At the ML-r²SCAN level, the Cu₃Nb/a-Al₂O₃ interface (remark: a learned potential made the glass) shows an unrelaxed W_sep of 1.18 J/m^2.
At the ML-r²SCAN level, the (001) surface of K5(PO4)Te in P4/nmm (from the bulk band edges) shows an ionization energy of 2.55 eV.
According to ML-r²SCAN, PbNb2O6 in R3m has a direction-averaged coefficient of linear thermal expansion (CLTE) at 300 K of 6.4 ppm/°C.
At the ML-HSE06+SOC level, In0.3125Ga0.6875As0.1875Sb0.8125/CdS0.375Se0.0625Te0.5625 on GaSb(001) (remark: this method failed a lab check) shows a barrier height for holes going from the first layer to the second layer of 0.89 eV.
According to ML-r2SCAN with HSE06 band edges, TiS on top of InGaAs₂(110) (remark: this method failed a lab check) has an n-SBH of -0.06 eV.
At the ML-r²SCAN level, amorphous SiO₂/HfO₂ with a mixed-oxide dipole layer (50% Ti, 50% U) (remark: a learned potential made the glass; this method failed a lab check; the HfO2 is largely crystalline) shows a ΔV_T of -0.208 V.
At the ML-r²SCAN level, In8Pb in C2/m shows a predicted VBM–CBM gap of 0.00 eV.
According to ML-r2SCAN and r2SCAN+rVV10, Ba₆N₂Te₃ in P2₁/m, #11 has an ε(0) of 18.2.
According to ML-r²SCAN, the AuAlSiO₄(011̄5) surface in R3c, #161 (from the bulk band edges) has an ionization energy of 6.88 eV.
At the ML-r2SCAN+D3 level, amorphous As₂₈Sb₂₃Se₂₇S₂₂ (remark: a learned potential made the glass) shows an E_form of -0.09 eV per atom.
According to ML-r2SCAN+rVV10, the (001) surface of C28H36O2S4Si2 in P-1 has a surface formation energy of 0.08 J/m^2.
At the ML-RPBE level, the Cr₃CN₂(101̄1) surface in P6̄m2, #187 shows a hydrogen adsorption energy calculated with the RPBE functional of -0.67 eV.